Estimates, from a fitted model

# ML-estimated energy gap [eV]; ML-estimated volume per atom [Å³]; ML-estimated bulk modulus [GPa]
MgSn0.8Si0.2As2, 1.3 26.3 58
Co3P2H14O15F3, 3.3 8.71 44.4
SrGeN2, 3.4 14.65 115
RbTb2TlSe4, 1.8 29.6 39.7
CsLaGe0.8Si0.2S4, 3.6 28.1 24.7
RbFe(SO4)2, 2.6 14.19 34.4
Al0.27In0.73P, 2.0 23.9 75
Sb2Se1.68O1.32, 1.3 21.5 40.8
TlBiS3, 1.1 25.6 32.7
TbSbSeSO (space group P4/nmm), 0.9 21.5 63
Cs2S0.7Se0.3O4, 5.9 20.7 23.8
Sn0.6Pb0.4S (space group Fm-3m), 0.41 25.3 52
Ag2Ga0.99Y0.01AlTe4, 1.7 29.6 42.5
Dy2NaTe5Ag3 (space group Cmcm), 1.1 28.5 40.6
CoAgS2, 1.0 17.19 86
NiSnO3 (nickel stannate), 2.8 10.93 185
IAlO14, 3.7 16.31 17.5
Sb2TiN2F14 (space group P-1), 4.5 15.29 13.9
Si3Mg2, 0.9 19.29 66
Se0.98B0.02 (space group P3121), 1.9 27.5 14.1
Nb2Nd2PbO9, 3.7 13.90 119
Li0.1Ag0.9Hg2AsO4 (space group Pbam), 2.5 15.77 55
Rb2AgPSe4, 2.0 30.8 18.7
In8S5.48Te9.52, 1.2 29.5 29.9